Estimated by a model fitted to DFT

## P63/mmc GaS(0001) on R-3m KTbS2(0001)
ML-r²SCAN+rVV10 results
ideal work of separation (W_sep): 0.2 J/m²

## rhombohedral Sr2NI(10-14) covered by tetragonal Y2BiO2(103)
ML-r²SCAN+rVV10 results
remark: this method failed a lab check: work of separation
ideal work of separation (W_sep): 1.08 J/m²

## CsCl-type YbPd(110) covered by TaN(10-10) [P-6m2]
ML-r²SCAN+rVV10 results
ideal work of separation (W_sep): 1.97 J/m²

## orthorhombic Cr3C2(100) covered by cubic YMg(100)
ML-r²SCAN+rVV10 results
ideal work of separation (W_sep): 3.66 J/m²

## monoclinic LaTaO4(100) covered by NiAs-type RhTe(10-10)
ML-r²SCAN+rVV10 results
remark: this method failed a lab check: work of separation
ideal work of separation (W_sep): 0.45 J/m²

## cubic YZn(110) covered by body-centered cubic W(111)
ML-r²SCAN+rVV10 results
ideal work of separation (W_sep): 3.39 J/m²

## MoN(0001) with a Hf(0001) overlayer
ML-r²SCAN+rVV10 results
remark: this method has passed no lab check, and failed one on pairs that react
separation work: 5.37 J/m²

## cubic Cs2GeF6(110) covered by cubic ZrO2(110)
ML-r²SCAN+rVV10 results
ideal work of separation (W_sep): 0.58 J/m²